Within ML-hybrid DFT (HSE06), interstitial Cr in Cr3GaF12 (P63mc) (remark: further charges may be stable) is found to have a (+/0) defect level above the top of the valence band of 4.04 eV.

Se-site Cu (Cu(Se)) in RhPSe (P2₁3, cubic) was studied in ML-DD-RSH-CAM (remark: further charges may be stable), where its (+/0) defect level above the top of the valence band equals 0.41 eV.

A Te antisite on the Ba site (Te(Ba)) in Ca₃BaTe₄ (P-43m, cubic) was studied in ML-r2SCAN+rVV10 with HSE06 band edges (remark: further charges may be stable), where its (+/0) defect level above the top of the valence band equals 0.70 eV.

In-site Sn (Sn(In)) in InGaP₂ (I-42d, tetragonal) was studied in ML-hybrid DFT (HSE06) (remark: further charges may be stable), where its (+/0) defect level above the top of the valence band equals 1.90 eV.

Within ML-r2SCAN with HSE06 band edges, interstitial H (Hᵢ) in Ca₂NH (Fd-3m, cubic) (remark: further charges may be stable) is found to have a (+/0) defect level above the top of the valence band of 1.89 eV.

Within ML-r2SCAN with HSE06 band edges, a Li antisite on the Gd site (Li(Gd)) in Li₆Gd₂UN₆ (P-31m, trigonal) (remark: further charges may be stable) is found to have a (+/0) defect level above the top of the valence band of 0.37 eV.

As-site Mo (Mo(As)) in Ba₂Zn₂As₃ (C2/m, monoclinic) was studied in ML-hybrid DFT (HSE06) (remark: further charges may be stable), where its (+/0) defect level above the top of the valence band equals 0.24 eV.

Within ML-hybrid DFT (HSE06), Ni on Zn's site in Zn4P6N12S (I-43m) (remark: further charges may be stable) is found to have a (+/0) defect level above the top of the valence band of 0.63 eV.

Within ML-r2SCAN+rVV10 with HSE06 band edges, As-site S (S(As)) in Sr₄As₂O (I4/mmm, tetragonal) (remark: further charges may be stable) is found to have a (+/0) defect level above the top of the valence band of 1.82 eV.

Within ML-DD-RSH-CAM, S-site Sn (Sn(S)) in NaSH·H₂O (C2/m, monoclinic) (remark: further charges may be stable) is found to have a (+/0) defect level above the top of the valence band of 3.65 eV.

Interstitial Mg (Mgᵢ) in MgSe (F-43m, cubic) was studied in ML-hybrid DFT (HSE06) (remark: further charges may be stable), where its (+/0) defect level above the top of the valence band equals 3.42 eV.

Within ML-r2SCAN with HSE06 band edges, interstitial Si (Siᵢ) in CdSiP₂ (I-42d, tetragonal) (remark: further charges may be stable) is found to have a (+/0) defect level above the top of the valence band of 1.26 eV.

Ca-site Mn (Mn(Ca)) in SrCaSn (Pnma, orthorhombic) was studied in ML-r2SCAN with HSE06 band edges (remark: further charges may be stable), where its (+/0) defect level above the top of the valence band equals 0.03 eV.

Interstitial Cu in Mg2GaSbN4 (Pmn21) was studied in ML-hybrid DFT (HSE06) (remark: further charges may be stable), where its (+/0) defect level above the top of the valence band equals 2.63 eV.

Al-site Er (Er(Al)) in Al₂CS (P-4m2, tetragonal) was studied in ML-r2SCAN with HSE06 band edges (remark: further charges may be stable; 4f levels left out), where its (+/0) defect level above the top of the valence band equals 0.54 eV.

H in an interstitial position (Hᵢ) in InBTeSeS (R-3m, rhombohedral) was studied in ML-hybrid DFT (HSE06) (remark: further charges may be stable), where its (+/0) defect level above the top of the valence band equals 1.05 eV.